- amorphous Nb96Hf4 oxide: ML-DFT-r2SCAN (remark: a learned potential made the glass) static dielectric constant 24
- HgZn2Se3 (space group Cc), barium at the mercury position, in the growth that favours it most: ML-r2SCAN+rVV10 with HSE06 band edges (remark: further charges may be stable) formation energy with the Fermi level at midgap 1.8 eV
- Tl(0001)/1L-arsenene junction: ML-r2SCAN+rVV10 with HSE06 band edges (remark: this method failed a lab check) barrier height ΦBn 0.5 eV
- Ag2WS4(013) surface (space group P212121): ML-r2SCAN+D4 ionization potential 5.8 eV
- Hf3Rh5/Si(111): ML-r2SCAN with HSE06 band edges (remark: this method failed a lab check) barrier height ΦBn 0.6 eV
- TaTi5N3 (space group Imma), neutral vacant nitrogen site, N-rich: ML-DFT-r2SCAN E_f 4.1 eV
- amorphous Al0.61Si0.33Ti0.06O1.7: ML-DFT-HSE06 (remark: a learned potential made the glass) estimated electronic gap counting tail states 4.6 eV
- Cu2(OH)3F (space group P21/m), (121) surface, from the bulk band edges: ML-r2SCAN+rVV10 ionization potential 5.8 eV
- PaS2I (space group Cmcm): ML-r2SCAN+rVV10 ΔEf -1.6 eV/atom
- Mg2ZnTe3 (space group Imm2), (010) surface, from the bulk band edges: ML-DFT-HSE06 ionization potential 6.2 eV
- Sc7Ti5Ru3Rh2W (space group Amm2): ML-DFT-r2SCAN ΔEf -0.5 eV/atom
- amorphous Si0.65La0.25Al0.1O1.82: ML-DFT-r2SCAN (remark: a learned potential made the glass) estimated electronic gap counting tail states 4.5 eV